# ML estimates for known or invented materials

## Li2V10Ni3GeC8 (P2/m)
ML-r2SCAN meta-GGA results
incompressibility: 178 GPa